Learned estimates of DFT results for materials that may not exist (not simulated directly)

Within ML-r2SCAN+rVV10, the ZrSi2 (001)/Ag (001) interface (remark: this method failed a lab check) is found to have a contact angle of 55 degrees.
EuInF6 [Fm-3m] was studied in ML-r2SCAN+U shifted to the HSE06 gap, where its Abbe number equals 74.
Sr4InAgN2 [Amm2] was studied in ML-DFT-r2SCAN, where its resistivity times mean free path equals 55.7 ×10⁻¹⁶ Ω m².
Within ML-r2SCAN+rVV10, Ba3Be2Te2Se3 [C2/c] is found to have a vibrational free energy (200 K) of -1.2 meV/atom.